Estimated by a model fitted to DFT

Calculations on Mg replacing a Zr atom beside Ca substituting for Zr in monoclinic ZrO2 in P21/c with estimated HSE06 yield a binding energy of the -4 complex of -0.58 eV.
Calculations on a chlorine atom occupying a carbon site paired with a carbon atom at an interstitial site in diamond with surrogate HSE06 yield a complex binding energy with E_F at mid-gap of 5.91 eV.
With ML-HSE06, we obtain for a single O interstitial and the Ca-on-In substitution on neighbouring sites in bixbyite In2O3 a neutral-state association energy of 1.51 eV.
Calculations on a nearest-neighbor pair of a Cl_i interstitial and C replacing a Ga atom in wurtzite GaN in P63mc with estimated HSE06 yield an energy released by the reaction C_Ga(+1) + Cl_i(-1) → C_Ga–Cl_i(0) of 2.4 eV.